Output of a DFT surrogate (not calculations):

* monoclinic ZnWO₄ (space group #13), Li replacing Zn: ML-HSE (remark: further charges may be stable) E(0/−) - E_VBM 0.55 eV
* monoclinic RbNbO(P₂O₇) (space group #14), Ta replacing Nb: ML-HSE (remark: further charges may be stable) E(0/−) - E_VBM 4.62 eV
* orthorhombic AuCrGeSe₃ (space group #63), Co replacing Au: ML-HSE (remark: further charges may be stable) E(0/−) - E_VBM 0.65 eV
* cubic SrSe (space group #225), Na replacing Sr: ML-r2SCAN+rVV10 with HSE06 band edges (remark: further charges may be stable) E(0/−) - E_VBM 0.36 eV
* monoclinic ordered In₀.₁₂₅Al₀.₈₇₅N (space group #8), Sn replacing In: ML-r2SCAN with HSE06 band edges (remark: further charges may be stable) E(0/−) - E_VBM 4.25 eV
* tetragonal AgHg₂GaS₄ (space group #121), Mn replacing Ga: ML-r2SCAN with HSE06 band edges (remark: further charges may be stable) E(0/−) - E_VBM 0.66 eV
* monoclinic Y₂(CN₂)₃ (space group #12), Mg replacing Y: ML-HSE (remark: further charges may be stable) E(0/−) - E_VBM 0.68 eV
* orthorhombic Ag₂CdSiSe₄ (space group #31), vacancy on the Se sublattice: ML-r2SCAN with HSE06 band edges (remark: further charges may be stable) E(0/−) - E_VBM 1.31 eV
* RaGeTeO6 (space group P1), Ge vacancy: ML-r2SCAN with HSE06 band edges (remark: further charges may be stable) E(0/−) - E_VBM 2.45 eV
* MgS (space group R3m), Cl on S's site: ML-HSE (remark: further charges may be stable) E(0/−) - E_VBM 4.42 eV
* monoclinic InGa₂Te₃ (space group #12), Ni replacing Te: ML-HSE (remark: further charges may be stable) E(0/−) - E_VBM 0.61 eV
* monoclinic ordered Mg₀.₅Cd₀.₅BeS₂ (space group #7), vacancy on the S sublattice: ML-r2SCAN with HSE06 band edges (remark: further charges may be stable) E(0/−) - E_VBM 3.72 eV
* orthorhombic LaCrSe₃ (space group #63), S replacing Se: ML-HSE (remark: further charges may be stable) E(0/−) - E_VBM 0.84 eV
* orthorhombic Al₂Te₂Se (space group #44), vacancy on the Al sublattice: ML-r2SCAN+rVV10 with HSE06 band edges (remark: further charges may be stable) E(0/−) - E_VBM 0.74 eV
* orthorhombic PbSe (space group #63), vacancy on the Pb sublattice: ML-r2SCAN+rVV10 with HSE06 band edges (remark: further charges may be stable) E(0/−) - E_VBM 0.09 eV
* tetragonal SrCu₂O₂ (space group #141), interstitial H atom: ML-DD-RSH-CAM (remark: further charges may be stable) E(0/−) - E_VBM 2.91 eV
* monoclinic Bi₂Ru₂O₇ (space group #12), Ni replacing O: ML-HSE (remark: further charges may be stable) E(0/−) - E_VBM 0.92 eV
* tetragonal MgZrN₂ (space group #141), Li replacing Mg: ML-r2SCAN with HSE06 band edges (remark: further charges may be stable) E(0/−) - E_VBM 0.00 eV
* orthorhombic YF₃ (space group #62), O replacing F: ML-r2SCAN with HSE06 band edges (remark: further charges may be stable) E(0/−) - E_VBM 4.31 eV
* orthorhombic SrCaAgF₅ (space group #19), interstitial H atom: ML-r2SCAN with HSE06 band edges (remark: further charges may be stable) E(0/−) - E_VBM 3.24 eV
* tetragonal ZnSnN₂ (space group #122), Cr replacing Zn: ML-HSE (remark: further charges may be stable) E(0/−) - E_VBM 1.66 eV
* orthorhombic S₃F (space group #47), Cl replacing S: ML-HSE (remark: further charges may be stable) E(0/−) - E_VBM 1.22 eV
* monoclinic K₃VO₃S (space group #11), C replacing O: ML-r2SCAN with HSE06 band edges (remark: further charges may be stable) E(0/−) - E_VBM 2.73 eV
* monoclinic Sr₂ZnBiP (space group #11), interstitial H atom: ML-r2SCAN+rVV10 with HSE06 band edges (remark: further charges may be stable) E(0/−) - E_VBM 0.12 eV